V2Mn36TaP22 [Immm]
functional: ML-r2SCAN
estimated band gap: 0.00 eV

W4Mn4Si3B [P-43m]
functional: ML-r2SCAN
enthalpy of formation: -0.15 eV atom⁻¹

dicalcium pyrophosphate [C2/m]
functional: ML-r2SCAN
enthalpy of formation: -3.02 eV atom⁻¹

Zn0.3125Cd0.125Mg0.5625S0.4375Se0.5625/ZnSe on InP(001)
functional: ML-HSE06 + SOC
remark: this method failed a lab check
CBM of ZnSe relative to Zn0.3125Cd0.125Mg0.5625S0.4375Se0.5625: -0.20 eV

BiAgKRb [Ama2]
functional: ML-r2SCAN
high-frequency relative permittivity: 7.37

SnCd2GeAs4 [I-4]
functional: ML-r²SCAN+rVV10
lattice contribution to the thermal conductivity at 300 K (directional average, single isotope per element, r2SCAN + BTE): 6.7 W/m·K

K3CsSbAs3F24(101) [P-42m], from the bulk band edges
functional: ML-r²SCAN+U
valence band maximum below the vacuum level: 9.22 eV

RbVHP3O10 [C2/c]
functional: ML-HSE06
high-frequency relative permittivity: 2.57

Ga2La5K2Te6 [P63mc]
functional: ML-r²SCAN+rVV10
bulk modulus B: 40.7 GPa

a-ZrO2 covered by crystalline Ti3Nb
functional: ML-r2SCAN
remark: a learned potential made the glass; this method failed a lab check
effective work function: 3.60 eV

ZnBa2SO6 [I4/mmm]
functional: ML-r²SCAN+U
hole mass: 1.84 m_0

PdMgSr4 [F-43m]
functional: ML-r2SCAN
bulk modulus B: 21.0 GPa

a-HfO2 covered by Bi3Ta
functional: ML-r2SCAN
remark: a learned potential made the glass; this method failed a lab check
effective work function: 4.35 eV

a-ZrO2 covered by Cr3Mo
functional: ML-r2SCAN
remark: a learned potential made the glass
unrelaxed work of adhesion: 3.18 J/m²

a-Si0.68Zr0.32O2
functional: ML-r2SCAN
remark: a learned potential made the glass
static k value: 7.09

ML ZrS3/Zn(0001) interface
functional: ML-r²SCAN+rVV10
rigid work of separation: 0.42 J/m²